Properties predicted by machine learning (not calculations)

When K2ZrSi2O7 (P21/c) (at 300 K) is calculated with ML-DFT-r2SCAN, the phonon thermal diffusivity Dph is 1.0 mm²/s.